Machine-learning estimates, not calculations

- crystalline InGaZnO4, with Ga and Zn ordered in rows, one Hf atom in place of a host In atom with the Zn_i defect as its nearest neighbour: ML-estimated HSE06 (remark: shallow levels aren't counted) transition level for +3/+1 relative to the VBM 2.56 eV
- wurtzite GaN (space group P63mc), Y at a Ga site beside a Be atom occupying a Ga site: ML-HSE06 (remark: shallow levels aren't counted) energy of the 0/-1 transition above the valence band top 0.57 eV
- bulk 2H-MoS2, Ti on Mo's site next to Ti on Mo's site: ML-HSE06 (remark: shallow levels aren't counted) position of the -1/-2 level above the VBM 0.51 eV
- 4H-SiC, Ca_Si-Se_C complex: ML-predicted HSE06 binding energy (positive if they attract) (Ca_Si(-1) + Se_C(+2) → Ca_Si–Se_C(+1)) 1.82 eV
- ferroelectric orthorhombic HfO2, La replacing a Hf atom paired with a Ni atom at an interstitial site: ML-estimated HSE06 binding energy (positive if they attract) (La_Hf(-1) + Ni_i(-2) → La_Hf–Ni_i(-3)) 0.27 eV
- β-Si3N4, complex of the La_Si substitutional defect and a single S atom replacing N at nearest-neighbour separation: surrogate HSE06 binding energy (positive if they attract) (La_Si(0) + S_N(+1) → La_Si–S_N(+1)) 0.76 eV
- C (space group Fd-3m), interstitial B atom in the 0 charge state, diamond-cubic: surrogate r2SCAN migration barrier 1.2 eV
- germanium, Al on Ge's site next to Re on Ge's site: ML-HSE06 binding energy (positive if they attract) (Al_Ge(-1) + Re_Ge(+2) → Al_Ge–Re_Ge(+1)) 0.76 eV
- anatase TiO2, F interstitial carrying total charge -1: surrogate HSE06 migration barrier 0.55 eV
- wurtzite AlN, K_Al substitution paired with Mg substituting for Al: surrogate HSE06 (remark: shallow levels aren't counted) position of the -1/-2 level above the VBM 2.15 eV
- HfSiO4 (space group I41/amd), P on O's site next to Ta on Hf's site: ML-predicted HSE06 (remark: shallow levels aren't counted) transition level above valence band (-2/-3) 6.89 eV
- Ru (space group P63/mmc), aluminum hopping via vacancies, hcp, on Ru's site, paired with a vacancy of Ru: ML-r2SCAN kinetic barrier to long-range diffusion 2.07 eV